Calculated results with some random noise added

* monoclinic hafnium(IV) oxide (P2_1/c), Sn_Hf-O_i: approximate HSE06 Eb (Sn_Hf^0 + O_i^+1 -> (Sn_Hf-O_i)^+1, positive if bound) 0.31 eV